# A fitted model's guesses for materials that may not exist

[ML-HSE06] triclinic nickel ruthenium platinum fluoride (Ni₃Ru₂PtF₁₈) [P1̄, no. 2]: ion-clamped dielectric constant = 2.84
[ML-r2SCAN] NaBiMo2O8 [I-4]: ion-clamped dielectric constant = 4.88
[ML-r2SCAN and r2SCAN+rVV10] Ca3SbP2F21 [P-1]: ion-clamped dielectric constant = 1.97
[ML-HSE06, on the structure from r2SCAN] rhombohedral magnesium platinum tin oxide (Mg₂PtSnO₆) [R3, no. 146]: ion-clamped dielectric constant = 4.55
[ML-HSE06] monoclinic Cu₇AgGe₈O₈N₈ [Cm, no. 8]: ion-clamped dielectric constant = 4.32
[ML-HSE06] orthorhombic nickel hafnium fluoride (NiHfF₆) [Ima2, no. 46]: ion-clamped dielectric constant = 2.09
[ML-r2SCAN+U and HSE06] TlMoO4 [P-3m1]: ion-clamped dielectric constant = 3.56
[ML-r2SCAN] FrRbC2F6 [Fddd]: r2SCAN high-frequency relative permittivity = 1.97
[ML-r2SCAN] hexagonal RbCsGeO₂ [P6₃22, no. 182]: ion-clamped dielectric constant = 3.24
[ML-r2SCAN] tetragonal mercury cadmium fluoride (HgCdF₄) [P4/mmm, no. 123]: r2SCAN high-frequency relative permittivity = 2.98
[ML-r2SCAN] monoclinic Y₂Li₂B₂TeO₁₀ [P2₁/c, no. 14]: r2SCAN high-frequency relative permittivity = 3.31
[ML-r2SCAN and r2SCAN+rVV10] orthorhombic potassium aluminum sulfide (KAlS₂) [Imm2, no. 44]: ion-clamped dielectric constant = 3.61
[ML-r2SCAN] monoclinic calcium zinc telluride (CaZn₂Te₃) [Cc, no. 9]: r2SCAN high-frequency relative permittivity = 6.30
[ML-HSE06] trigonal cadmium zinc sulfide (CdZn₄S₅) [P3m1, no. 156]: ion-clamped dielectric constant = 5.15
[ML-r2SCAN] Zr3O3N2 [Cm]: ion-clamped dielectric constant = 5.48
[ML-HSE06] monoclinic Mg₂Si₂Sb₃P [C2, no. 5]: ion-clamped dielectric constant = 9.8
[ML-HSE06] orthorhombic samarium niobium oxide (SmNbO₄) [Cmc2₁, no. 36]: ion-clamped dielectric constant = 4.55
[ML-r2SCAN] monoclinic Ca₃Li₄Ge₂N₆ [C2/c, no. 15]: r2SCAN high-frequency relative permittivity = 4.93
[ML-r2SCAN] monoclinic calcium bismuth oxide (CaBiO₃) [P2₁/c, no. 14]: ion-clamped dielectric constant = 6.40
[ML-r2SCAN+U+rVV10 and HSE06] MnF2 [P-3m1]: ion-clamped dielectric constant = 2.25
[ML-r2SCAN] orthorhombic cesium hafnium oxide (Cs₂HfO₃) [Pnma, no. 62]: r2SCAN high-frequency relative permittivity = 3.20
[ML-r2SCANh] tetragonal Li₃BN₂ [P4₂/mnm, no. 136]: ion-clamped dielectric constant = 3.43
[ML-r2SCAN and r2SCAN+rVV10] monoclinic magnesium calcium telluride (MgCa₂Te₃) [Cm, no. 8]: ion-clamped dielectric constant = 5.90
[ML-r2SCAN] triclinic Nb₅Hf₃Al₃Li₄O₂₅ [P1, no. 1]: ion-clamped dielectric constant = 4.43